Neural-network predictions for known or invented materials (not first-principles results):

## ZrIn on amorphous HfSiO4
ML-r²SCAN results
remark: a learned potential made the glass; this method failed a lab check
effective work function (EWF): 4.10 eV